Values estimated by a neural network for materials that may not exist (not simulated directly)

RuGa6O12 (R-3) was studied in ML-r2SCAN+U shifted to the HSE06 gap, where its birefringence at long wavelengths equals 0.3.

Within ML-r2SCAN+rVV10 shifted to the HSE06 gap, NbPo2I2 (C2/m) is found to have a birefringence at long wavelengths of 0.4.

AuTi(SeO4)2 (C2/m, no. 12) was studied in ML-r2SCAN+U shifted to the HSE06 gap, where its birefringence at long wavelengths equals 0.11.

YFeNb2O8 (F222) was studied in ML-r2SCAN+U shifted to the HSE06 gap, where its birefringence at long wavelengths equals 0.09.